Output of a DFT surrogate for possibly hypothetical materials (not first-principles results):

Q: What does ML-hybrid DFT (HSE06) give for a carbon dopant on an oxygen site in orthorhombic CaPdP₂O₇ (No. 74) (remark: further charges may be stable)?
A: The E(0/−1) - E_VBM is 1.4 eV.

Task: estimate the ML-r2SCAN+rVV10 result for V₂Se in bilayer form (remark: this method failed a lab check).
Answer: interlayer separation energy 0.49 J/m²

Task: estimate the ML-DFT (r2SCAN) result for orthorhombic Dy₂SiS₅ (No. 55).
Answer: hole effective mass m_h* 0.8 m_e

Task: estimate the ML-DFT (r2SCAN) result for amorphous In67Sn27Ni6 oxide (remark: a learned potential made the glass).
Answer: static dielectric constant ε_0 16

Q: What does ML-r2SCAN with HSE06 band edges give for a hydrogen-site vacancy in monoclinic Ag₂AsO₃H (No. 15) (remark: further charges may be stable)?
A: The E(+1/0) - E_VBM is 0.5 eV.

Task: estimate the ML-DFT (r2SCAN) result for tetragonal Sc₃Cu₄Ca (No. 139).
Answer: plasma frequency 4.6 eV

Task: estimate the ML-DFT (r2SCAN) result for monoclinic AlTa₃N₆(131̄) (No. 8).
Answer: surface energy σ 1.4 J/m²

Task: estimate the ML-r2SCAN+D4 result for the (100) surface of Tb3NSe3 (Pnma) (remark: 4f levels left out).
Answer: IP 5.3 eV

Q: What does ML-r2SCAN+rVV10 give for orthorhombic CuCo₂AlTe₄ (No. 31) (at 300 kelvin)?
A: The k_L (no isotope scattering) is 8 W/(m·K).

Task: estimate the ML-r2SCAN+rVV10 with HSE06 band edges result for BaZrO₃(110) with a LiI(110) overlayer, lattice match 2.
Answer: valence-band edge of the film above that of the substrate 1.2 eV

Task: estimate the ML-DFT (r2SCAN) result for tetragonal SrPt₄Ge₂ (No. 136).
Answer: bulk elastic modulus 156 GPa

Task: estimate the ML-r2SCAN+rVV10 result for monoclinic Y₅AsSe₅ (No. 12).
Answer: E_f -2.1 eV atom⁻¹

Q: What does ML-DFT (r2SCAN) give for a (211) slab of cubic La₂Ti₂O₇ (lanthanum dititanate) (No. 227)?
A: The IP is 5.7 eV.

Q: What does ML-DFT (r2SCAN) give for trigonal NaPuLaO₆ (No. 163)?
A: The effective mass of electrons is 21 m_e.

Task: estimate the ML-DFT (r2SCAN) result for Hf₃Ru on an amorphous HfO₂ substrate, with 4.5 interfacial O atoms per nm² (remark: a learned potential made the glass).
Answer: W_sep (unrelaxed) 3.8 J/m²

Task: estimate the ML-r2SCAN+rVV10 result for the Ag₂SO₄(001)/Ag₂O(100) interface, lattice match 3 (remark: this method failed a lab check).
Answer: work of interfacial separation 1.1 J/m²

Task: estimate the ML-DFT (r2SCAN) result for hexagonal Sr₂IrAlO₆ (No. 189).
Answer: estimated band gap E_g 0.0 eV

Task: estimate the ML-r2SCAN+rVV10 result for a-SnZrOx (Sn:Zr = 69:31) (remark: a learned potential made the glass).
Answer: elastic modulus 130 GPa

Task: estimate the ML-DFT (r2SCAN) result for Fe-doped Ir at 550 K.
Answer: grain boundary segregation free energy -0.2 eV

Task: estimate the ML-hybrid DFT (HSE06) result for a-Se₀.₄₂S₀.₂₁Si₀.₁₉Ge₀.₁₈ (remark: a learned potential made the glass).
Answer: estimated electronic gap not counting tail states 2.7 eV

Task: estimate the ML-r2SCAN+rVV10 result for TaFeTe₃ in bilayer form (remark: this method failed a lab check).
Answer: interlayer separation energy 0.33 J/m²

Task: estimate the ML-DFT (r2SCAN) result for Ni2TiZn (P4/mmm).
Answer: intrinsic resistivity at 300 K 22 micro-ohm cm

Task: estimate the ML-r2SCAN+rVV10 with HSE06 band edges result for Pt(111) on GeO2(101) (rutile structure).
Answer: E_c − E_F at the interface 1.1 eV

Task: estimate the ML-DFT (r2SCAN) result for a neutral oxygen-site vacancy in monoclinic YV₃O₆ (No. 12) (O-rich chemical potentials).
Answer: energy of formation 5.7 eV